Machine-learning estimates, not calculations

monoclinic HfO2, Be on Hf's site next to In on Hf's site by ML-predicted HSE06 (remark: shallow levels aren't counted) => position of the +1/0 level above the VBM 0.64 eV
bixbyite In2O3, S_O substitution beside Cd in place of one In atom by surrogate HSE06 (remark: shallow levels aren't counted) => thermodynamic charge transition level (+3/+1) from the valence band 1.37 eV
β-Ga2O3, 1NN complex of a single Co interstitial with substitutional Zn on the Ga site by ML-predicted HSE06 (remark: shallow levels aren't counted) => +2/+1 ionization level above the VBM 0.4 eV
diamond (C), one As atom in place of a host C atom and I substituting for C on neighbouring sites by estimated HSE06 (remark: shallow levels aren't counted) => ε(+2/+1) referenced to the valence band edge 2.14 eV
ZrSiO4 (space group I41/amd), Na_Si-V_Si complex by ML-estimated HSE06 (remark: shallow levels aren't counted) => position of the -1/-2 level above the VBM 2.64 eV
fluorite CaF2, substitutional P on the Ca site and interstitial H on neighbouring sites by estimated HSE06 (remark: shallow levels aren't counted) => energy of the +4/+2 transition above the valence band top 2.79 eV
HfZrO4 (space group Pc), interstitial Cr next to interstitial Na, an ordered alloy by ML-HSE06 (remark: shallow levels aren't counted) => ε(-1/-3) above the valence band maximum 5.56 eV
h-BN (space group P63/mmc), nearest-neighbor pair of a Fe interstitial and a B atom at an interstitial site by ML-HSE06 (remark: shallow levels aren't counted) => thermodynamic charge transition level (+3/+2) from the valence band 0.03 eV
rutile TiO2, nearest-neighbor pair of substitutional Mo on the Ti sublattice and C on the O site by estimated HSE06 (remark: shallow levels aren't counted) => energy of the +6/+5 transition above the valence band top 2.19 eV
wurtzite GaN, Li interstitial paired with one C atom in an interstitial position at nearest-neighbour distance by ML-predicted HSE06 (remark: shallow levels aren't counted) => ε(+3/+2) referenced to the valence band edge 0.63 eV
4H-SiC, C_Si-Ga_C pair by ML-estimated HSE06 (remark: shallow levels aren't counted) => +2/+1 charge-state transition energy above the VBM 0.27 eV
α-quartz SiO2, Sn occupying one Si site and one Te atom in place of a host O atom side by side by ML-estimated HSE06 (remark: shallow levels aren't counted) => -1/-2 level, VBM-referenced 7.46 eV
2H-MoS2 (space group P63/mmc), Nb-on-Mo substitution and an interstitial C atom on neighbouring sites by ML-predicted HSE06 (remark: shallow levels aren't counted) => 0/-1 ionization level above the VBM 1.27 eV
B4 ZnO, Ga substituting for Zn paired with one Mo atom in place of a host Zn atom at nearest-neighbour distance by ML-estimated HSE06 (remark: shallow levels aren't counted) => +3/+2 ionization level above the VBM 1.43 eV
β-Si3N4, germanium on the silicon site next to an Y_Si substitution by ML-HSE06 (remark: shallow levels aren't counted) => ε(0/-1) referenced to the valence band edge 0.93 eV
2H-WSe2, substitutional molybdenum on the tungsten sublattice paired with an extra, interstitial copper atom by surrogate HSE06 (remark: shallow levels aren't counted) => transition level for +1/0 relative to the VBM 1.35 eV
cubic Y2O3, interstitial Cl atom next to Zn substituting for Y by estimated HSE06 (remark: shallow levels aren't counted) => 0/-1 level relative to the VBM 2.44 eV
zinc-blende ZnTe, substitutional Fe on the Zn sublattice paired with a vacant Zn site by ML-HSE06 (remark: shallow levels aren't counted) => transition level for -1/-2 relative to the VBM 0.73 eV
wurtzite BeO, nearest-neighbour configuration of a single Cu interstitial and Li substituting for Be by ML-predicted HSE06 (remark: shallow levels aren't counted) => +1/0 ionization level above the VBM 3.65 eV
rutile SnO2 (space group P42/mnm), complex of a single Mn interstitial and C substituting for O at nearest-neighbour separation by estimated HSE06 (remark: shallow levels aren't counted) => transition level above valence band (+5/+4) 0.95 eV
bixbyite Sc2O3, complex of Ag on the Sc site and a P_Sc substitution by ML-estimated HSE06 (remark: shallow levels aren't counted) => location of ε(+3/+2) above the valence band edge 0.18 eV
InGaZnO4 (space group P2/m), W-on-In substitution next to Be substituting for Zn, an ordered alloy by surrogate HSE06 (remark: shallow levels aren't counted) => (+2/+1) level measured from the valence band maximum 2.67 eV
orthorhombic Si2N2O, single N vacancy in the first coordination shell of Sr on the Si sublattice by surrogate HSE06 (remark: shallow levels aren't counted) => energy of the +1/0 transition above the valence band top 1.64 eV
zinc-blende InP, Nb_In-F_i pair by ML-estimated HSE06 (remark: shallow levels aren't counted) => thermodynamic charge transition level (+1/0) from the valence band 1.06 eV
MgO (space group Fm-3m), single Se atom replacing O in the first coordination shell of one Sc atom in place of a host Mg atom by ML-estimated HSE06 (remark: shallow levels aren't counted) => transition level above valence band (+1/0) 6.08 eV
wurtzite AlN (space group P63mc), Sr on Al's site next to Y on Al's site by surrogate HSE06 (remark: shallow levels aren't counted) => ε(0/-1) − E_V 1.27 eV
quartz-type GeO2, substitutional Ca on the Ge site adjacent to the Si-on-Ge substitution by ML-HSE06 (remark: shallow levels aren't counted) => thermodynamic charge transition level (-1/-2) from the valence band 2.77 eV
zinc-blende GaAs, Ti replacing a Ga atom next to an extra, interstitial Co atom by ML-predicted HSE06 (remark: shallow levels aren't counted) => ε(+2/+1) referenced to the valence band edge 0.27 eV
HfSiO4 (space group I41/amd), S on O's site next to Zr on Hf's site by ML-HSE06 (remark: shallow levels aren't counted) => ε(+2/0) − E_V 1.64 eV
zinc-blende ZnSe, antimony replacing a zinc atom paired with a vacant zinc site by estimated HSE06 (remark: shallow levels aren't counted) => ε(+1/-1) above the valence band maximum 0.38 eV
monoclinic ZrO2, F in place of one O atom next to a Co atom at an interstitial site by surrogate HSE06 (remark: shallow levels aren't counted) => transition level for +2/+1 relative to the VBM 3.75 eV
silicon, nearest-neighbour pair of an interstitial Cu atom and substitutional Pt on the Si site by ML-predicted HSE06 (remark: shallow levels aren't counted) => transition level above valence band (0/-1) 0.84 eV